Estimates, from a fitted model

# ML-estimated polycrystalline shear modulus [GPa]
MoAlC | 116
Pt3HfCdCu | 69
Fe0.99Cu0.01Mn1.9O4 | 52
Ce2Au1.96Rh0.04Cd | 24.7
Gd2La2NaHO6 | 56
CdGe0.97Si0.03O3 | 57
Pb0.6Cd0.4F2 | 25.2
Sr2Ge2PdO8 | 37.4
Ho2O2SiN2 (P-3m1) | 66
Mn2Re | 114
Lu3HO5 | 69
Eu0.15Tm0.85 | 18.3
ErZn2 | 41.8
LaNa2KF6 | 22.5
Zn2Sn | 25.6
P7Hf3 (P6_3/mmc) | 82